Task: estimate the ML-r2SCAN+rVV10 result for K$_3$Fe$_3$Ge$_2$Te$_6$Se$_6$ (Cc) (temperature: 300 K).
Answer: κ$_L$ (isotopically pure) 0.32 W/m-K

Task: estimate the ML-r2SCAN+rVV10 result for RbTlVTe$_3$ (Cm) (temperature: 300 K).
Answer: κ$_L$ (isotopically pure) 0.4 W/m-K

Task: estimate the ML-r2SCAN meta-GGA result for Ba$_2$Ti$_3$Co$_2$P$_2$O$_{15}$ (Cm).
Answer: isotropic average of the lattice thermal conductivity tensor at 300 K without isotopic disorder (phonon Boltzmann equation, r2SCAN meta-GGA) 3 W/m-K

Task: estimate the ML-r2SCAN meta-GGA result for BaSnGe (Pnma) (temperature: 300 K).
Answer: κ$_L$ (isotopically pure) 0.7 W/m-K

Q: What does ML-r2SCAN+rVV10 give for BaLiLaSb$_2$ (I2$_1$2$_1$2$_1$)?
A: The isotropic average of the lattice thermal conductivity tensor at 300 K without isotopic disorder (phonon Boltzmann equation, r2SCAN meta-GGA) is 2.3 W/m-K.

Q: What does ML-r2SCAN meta-GGA give for BaLa$_2$Te$_4$ (C2/m) (temperature: 300)?
A: The isotropic average of the lattice thermal conductivity tensor at 300 K without isotopic disorder (phonon Boltzmann equation, r2SCAN meta-GGA) is 1.5 W/m-K.

Q: What does ML-r2SCAN+U give for Ag2CoSiO4 (Pna21) (at 300 K)?
A: The κ$_L$ (isotopically pure) is 1.0 W/m-K.

Task: estimate the ML-r2SCAN meta-GGA result for C3H2AgN3O3 (P21/c, #14) (at a temperature of 300 K).
Answer: κ$_L$ (isotopically pure) 1.0 W/m-K

Task: estimate the ML-r2SCAN+rVV10 result for MoNBr$_2$ (Ama2) (temperature: 300).
Answer: isotropic average of the lattice thermal conductivity tensor at 300 K without isotopic disorder (phonon Boltzmann equation, r2SCAN meta-GGA) 6 W/m-K

Q: What does ML-r2SCAN+rVV10 give for InGa$_2$N$_3$ (Cc) (temperature: 300 K)?
A: The κ$_L$ (isotopically pure) is 70 W/m-K.

Q: What does ML-r2SCAN+rVV10 give for MgZnSe$_2$ (Cm) (temperature: 300 K)?
A: The κ$_L$ (isotopically pure) is 12 W/m-K.

Task: estimate the ML-r2SCAN+rVV10 result for Bi$_2$CuSbSe$_5$ (Pnma) (temperature: 300 K).
Answer: κ$_L$ (isotopically pure) 0.9 W/m-K

Q: What does ML-r2SCAN+rVV10 give for Ra$_3$OTe$_2$ (Pnma) (temperature: 300 K)?
A: The κ$_L$ (isotopically pure) is 0.9 W/m-K.

Q: What does ML-r2SCAN meta-GGA give for GdAlH$_6$ (R$\bar{3}$m) (temperature: 300)?
A: The isotropic average of the lattice thermal conductivity tensor at 300 K without isotopic disorder (phonon Boltzmann equation, r2SCAN meta-GGA) is 11 W/m-K.

Q: What does ML-r2SCAN+rVV10 give for HgZn$_2$Se$_3$ (I$\bar{4}$m2) (temperature: 300 K)?
A: The κ$_L$ (isotopically pure) is 1.6 W/m-K.

Task: estimate the ML-r2SCAN meta-GGA result for CaAlBO4 (Pnma) (temperature: 300).
Answer: isotropic average of the lattice thermal conductivity tensor at 300 K without isotopic disorder (phonon Boltzmann equation, r2SCAN meta-GGA) 10 W/m-K

Q: What does ML-r2SCAN meta-GGA give for LiW$_3$O$_9$F (Pm) (temperature: 300 K)?
A: The κ$_L$ (isotopically pure) is 3 W/m-K.

Task: estimate the ML-r2SCAN meta-GGA result for RbNaEuNbO$_5$ (P4/nmm) (temperature: 300 K).
Answer: κ$_L$ (isotopically pure) 3.0 W/m-K

Q: What does ML-r2SCAN meta-GGA give for AcAgOS (P4/nmm) (temperature: 300 K)?
A: The κ$_L$ (isotopically pure) is 1.7 W/m-K.

Task: estimate the ML-r2SCAN+rVV10 result for MgBeS$_2$ (Pmc2$_1$) (temperature: 300 K).
Answer: κ$_L$ (isotopically pure) 23 W/m-K

Task: estimate the ML-r2SCAN+rVV10 result for K$_6$Ca$_3$Al$_2$Sb$_6$ (Imm2).
Answer: isotropic average of the lattice thermal conductivity tensor at 300 K without isotopic disorder (phonon Boltzmann equation, r2SCAN meta-GGA) 0.9 W/m-K

Q: What does ML-r2SCAN meta-GGA give for Mg$_8$(TeO$_4$)(SO$_4$)$_7$ (Cmm2)?
A: The isotropic average of the lattice thermal conductivity tensor at 300 K without isotopic disorder (phonon Boltzmann equation, r2SCAN meta-GGA) is 2.0 W/m-K.

Q: What does ML-r2SCAN meta-GGA give for AgCd2AlSe4 (I-4)?
A: The isotropic average of the lattice thermal conductivity tensor at 300 K without isotopic disorder (phonon Boltzmann equation, r2SCAN meta-GGA) is 1.4 W/m-K.

Q: What does ML-r2SCAN+U give for K$_6$Mg$_3$Ru$_3$W$_2$F$_{29}$ (P2$_1$/c) (temperature: 300 K)?
A: The κ$_L$ (isotopically pure) is 1.0 W/m-K.

Q: What does ML-r2SCAN+rVV10 give for ZrGeTeSe$_3$ (Cmc2$_1$) (temperature: 300 K)?
A: The κ$_L$ (isotopically pure) is 5 W/m-K.

Task: estimate the ML-r2SCAN+rVV10 result for BiAsS$_3$ (P$\bar{1}$) (temperature: 300 K).
Answer: κ$_L$ (isotopically pure) 0.9 W/m-K

Q: What does ML-r2SCAN meta-GGA give for KNaMg$_3$O$_4$ (Cm) (temperature: 300 K)?
A: The κ$_L$ (isotopically pure) is 5 W/m-K.

Task: estimate the ML-r2SCAN meta-GGA result for Sr$_2$LiHN$_2$ (Cm) (temperature: 300 K).
Answer: κ$_L$ (isotopically pure) 4 W/m-K

Task: estimate the ML-r2SCAN meta-GGA result for K$_2$NaBi$_2$SbV$_2$O$_{12}$ (C2/c) (temperature: 300).
Answer: isotropic average of the lattice thermal conductivity tensor at 300 K without isotopic disorder (phonon Boltzmann equation, r2SCAN meta-GGA) 1.0 W/m-K

Q: What does ML-r2SCAN meta-GGA give for KNb3O8 (P21/c)?
A: The isotropic average of the lattice thermal conductivity tensor at 300 K without isotopic disorder (phonon Boltzmann equation, r2SCAN meta-GGA) is 2.0 W/m-K.

Task: estimate the ML-r2SCAN+U result for K$_3$Sr$_7$CaRu$_3$O$_{17}$ (P2$_1$/c) (temperature: 300 K).
Answer: κ$_L$ (isotopically pure) 2.1 W/m-K

Q: What does ML-r2SCAN meta-GGA give for C$_4$H$_8$N$_2$OS (P2$_1$/c) (temperature: 300)?
A: The isotropic average of the lattice thermal conductivity tensor at 300 K without isotopic disorder (phonon Boltzmann equation, r2SCAN meta-GGA) is 1.5 W/m-K.